{"compound": "Co8Zn", "space_group": "I4/mmm, No. 139", "method": "ML-r²SCAN", "hydrostatic bulk modulus [GPa]": 197}
{"compound": "Ca2HfZrSn2O10", "space_group": "Pmmn, No. 59", "method": "ML-r²SCAN", "hydrostatic bulk modulus [GPa]": 135}
{"compound": "In2Ga3O6N", "space_group": "Imm2, No. 44", "method": "ML-r²SCAN", "hydrostatic bulk modulus [GPa]": 179}
{"compound": "Sr2CaYCo8O14", "space_group": "P1, No. 1", "method": "ML-r2SCAN+U", "hydrostatic bulk modulus [GPa]": 123}
{"compound": "RbBiCuI6", "space_group": "C2/c, No. 15", "method": "ML-r²SCAN", "hydrostatic bulk modulus [GPa]": 9}
{"compound": "RbGd3GeW2O13", "space_group": "I-42m, No. 121", "method": "ML-r²SCAN", "hydrostatic bulk modulus [GPa]": 99}
{"compound": "Ta2NiSe4", "space_group": "P-3m1, No. 164", "method": "ML-r2SCAN+rVV10", "hydrostatic bulk modulus [GPa]": 53}
{"compound": "MgTi3GaSnS8", "space_group": "P4/mmm, No. 123", "method": "ML-r²SCAN", "hydrostatic bulk modulus [GPa]": 69}